Machine-learned estimates follow: all values approximate what the named method would give, and none is a calculation or measurement. Some random noise has been added.

Result for P_F-v_F in cubic calcium fluoride, ML-predicted HSE06 level, pairing energy for neutral pair from neutral constituents (> 0 is attractive): 3.4 eV.
The short answer is that the ML-predicted HSE06 binding energy of the complex (positive means attraction) for neutral defects for a nearest-neighbor Mo_Si–Alᵢ pair in diamond cubic Si (Fd-3m, cubic) is about 2.4 eV.
Next is the Pd (111)/rhombohedral MoB2-type MoB2 (10-14) stack with fluorine at an areal density of 10.0 nm^-2 between the layers (remark: this method has passed no lab check, and failed one on pairs that react), where ML-predicted r²SCAN+rVV10 puts the interfacial work of separation (both surfaces relaxed, impurity retained by the one that binds it more strongly) at 1.1 J m-2.
This section concerns the Nb–Nb complex (Nb$_{Si}$–Nb$_{i}$) in Si-I, whose binding energy (energy released on pairing) for neutral pair from neutral constituents in ML-predicted HSE06 is about 2.1 eV.
With ML-predicted r²SCAN+rVV10, the relaxed separation energy per unit area for an interface holding boron at 9.4 atoms per nm² between Sn (100) and Fe2P-type Pd2Si (10-11) (remark: this method has passed no lab check, and failed one on pairs that react) is 1.2 J m-2.
For Sr (001) on BaO-terminated cubic perovskite-type BaZrO3 (001) with a sheet density of 4.3e14 manganese atoms per cm² trapped beneath the film (remark: this method failed a lab check: a work of adhesion's change between two substrates), we find the ML-predicted r²SCAN+rVV10 work of separation to be 0.6 J m-2.
Applied to a vacant site bordered by two P and two Ge in substitutional positions in diamond cubic Si (Fd-3m) (remark: all defects neutral), ML-predicted HSE06 gives the total vacancy-dopant binding energy as 4.6 eV.
For the complex formed by a substitutional Te dopant and a Na interstitial defect in germanium, the binding energy (positive if they attract) (between neutral defects) expected from ML-predicted HSE06 is 0.2 eV.
If ML-predicted HSE06 is used for the (Al_B–Sb_N) defect complex in BN (F-43m, #216), the resulting pair binding energy (> 0 is attractive) for neutral pair from neutral constituents is about -0.4 eV.
For the interfacial segregation energy (energy at the preferred interface site, taking the semiconductor interior as zero) of substitutional beryllium at the TiNi2Ga/Si (100) interface (remark: an idealized interface), ML-predicted r2SCAN yields about -1.9 eV.
What does ML-predicted HSE06 give for the pairing energy (neutral defects, positive if bound) of a palladium-on-germanium substitution paired with a hydrogen interstitial in zinc-blende SiGe (ordered alloy structure)? 1.4 eV.
With the ML-predicted r²SCAN+rVV10 functional, the work of separation (relaxed, with the impurity staying on whichever surface gives the lower energy) for an overlayer of Ag (111) on rutile-type IrO2 (100) with sulfur at 8.5 atoms per nm² at the buried interface (remark: this method has passed no lab check, and failed one on pairs that react) works out to 1.0 J m-2.
Next is Pd on Cu's site next to interstitial Pt in Cu2O (Pn-3m), where ML-predicted HSE06 puts the binding energy of the complex (positive = bound) for neutral defects at 1.5 eV.
Property: binding energy (neutral pair from neutral constituents, positive means attraction); system: a defect pair of substitutional calcium and a chlorine interstitial defect in Si (elemental silicon); ML-predicted HSE06 value: 2.80 eV.
